Estimates from a network trained on simulations for real and hypothetical materials (not calculations):

| crystal | space group | functional | bulk resistivity at room temperature [μΩ·cm] |
|---|---|---|---|
| trigonal Y₂Si₂Ga | P3̄m1, no. 164 | ML-r2SCAN | 29.5 |
| cubic Y₃Al₆In₄Sn₃Pb₂ | Fm3̄m, no. 225 | ML-PBEsol with spin–orbit coupling | 39.0 |
| orthorhombic SrCa₂Mg₃In₃Pt₂Au | Cmc2₁, no. 36 | ML-r2SCAN | 26.5 |
| tetragonal Pd₄S (tetrapalladium sulfide) | P4̄2₁c, no. 114 | ML-r2SCAN | 58 |
| tetragonal Ca₅Ac₂ | I4/mmm, no. 139 | ML-r2SCAN | 65 |
| CsGaC7Sb2 | C2/m | ML-r2SCAN | 17.1 |
| hexagonal Ru₇P₃ | P6₃mc, no. 186 | ML-r2SCAN | 154 |
| AcMg4Tl2 | P42/mnm | ML-r2SCAN | 35.5 |
| tetragonal Ta₆Ti₆PN₆ | P4̄m2, no. 115 | ML-r2SCAN | 47 |
| tetragonal Ca₂InSbN | P4/mmm, no. 123 | ML-PBEsol | 30.6 |
| tetragonal HfSc₃ | I4/mmm, no. 139 | ML-PBEsol | 83 |
| orthorhombic VAl | Pnma, no. 62 | ML-r2SCAN | 42.8 |
| NiBi | Fm-3m | ML-PBEsol | 11.2 |
| tetragonal LaNi₄As₂ | P4₂/mnm, no. 136 | ML-r2SCAN | 51 |
| orthorhombic Mg₂Rh₂Hg | Cmcm, no. 63 | ML-r2SCAN | 12.9 |
| Y8GeP3Se4 | R-3m | ML-r2SCAN | 20.7 |
| tetragonal LaCo₂In₇ | I4/mmm, no. 139 | ML-r2SCAN | 28.6 |
| cubic CaInIr₂Pt₂ | F4̄3m, no. 216 | ML-r2SCAN | 43.2 |
| trigonal Li₃Bi₆Pt₈Rh₂ | P3m1, no. 156 | ML-r2SCAN | 44.4 |
| monoclinic Hf₄TaMn₇GaN₁₀ | P2/c, no. 13 | ML-PBEsol with spin–orbit coupling | 88 |
| tetragonal Sc₂TiCrAuN₂ | P4/mmm, no. 123 | ML-PBEsol | 31.4 |
| orthorhombic ScTi₂N₃ | Immm, no. 71 | ML-PBEsol with spin–orbit coupling | 16.6 |
| cubic Ge₄CN₃ | Pm3̄m, no. 221 | ML-PBEsol with spin–orbit coupling | 15.0 |
| tetragonal NaMo₈In | P4/nmm, no. 129 | ML-r2SCAN | 33.4 |
| Hf12HgC8N3 | Pmc21 | ML-r2SCAN | 27.5 |
| orthorhombic Ti₃SnC | Cmcm, no. 63 | ML-r2SCAN | 30.0 |
| tetragonal uranium disilicide | - | ML-PBEsol | 63 |
| La3CoGa2 | P4/mmm | ML-r2SCAN | 68 |
| trigonal Be₂TaN₂ | P3̄m1, no. 164 | ML-r2SCAN | 25.9 |
| tetragonal HgPd₂Si₂ | P4/mmm, no. 123 | ML-r2SCAN | 17.4 |
| Pt3Mg2 | C222 | ML-r2SCAN | 11.6 |
| orthorhombic ScSi₆ | Cmcm, no. 63 | ML-r2SCAN | 21.4 |